Learned estimates of DFT results for real and hypothetical materials (not simulated directly):

When Co(0001) on ZnF2(110) (rutile structure) is calculated with ML-r2SCAN+rVV10 with HSE06 band edges, the n-type barrier height is 1.70 eV.
We ran ML-r2SCAN+rVV10 with HSE06 band edges on V(110) on a La2SiO5(100) substrate and found that its n-type barrier height is 1.66 eV.
We ran ML-r2SCAN+rVV10 with HSE06 band edges on Hf(0001) on a NaF(001) substrate and found that its n-type barrier height is 2.20 eV.
When Cu(001) on a Sc2O3(110) substrate is calculated with ML-r2SCAN+rVV10 with HSE06 band edges, the n-type barrier height is 2.23 eV.